Within ML-r2SCAN+U+rVV10 and HSE06, TlTa₂O₂Br₇ [Pmmn, no. 59] is found to have a strongest infrared line wavenumber of 670 cm⁻¹.

Mg₃WN₄ [Pnma, no. 62] was studied in ML-DFT-r2SCAN, where its average volume per atom equals 12.8 Å^3/atom.

Within ML-r2SCAN+U shifted to the HSE06 gap, AlTiV2O6 [R3] is found to have an index of refraction n for 589 nm light of 2.36.

Within ML-r2SCAN+U, Sr₂CdCrO₆ [P4/mmm, no. 123] is found to have an absorptive part of the interband relative permittivity at 2 eV of 3.52.

Within ML-DFT-r2SCAN, Ti2RhZn7 [P-4m2] is found to have a ħω_p (intraband, unscreened) of 3.40 eV.

Sc₄Cu₃Al [Pmm2, no. 25] was studied in ML-DFT-r2SCAN, where its absorptive part of the interband relative permittivity at 1.25 eV equals 26.5.

the P6̄2m TaN(112̄0)/Fm3̄m HoS(100) interface was studied in ML-r2SCAN+rVV10, where its contact potential difference equals 3.49 eV.

ScTi₂In₄ [I4/mmm, no. 139] was studied in ML-DFT-r2SCAN, where its density of states at the Fermi level equals 0.521 per eV per atom.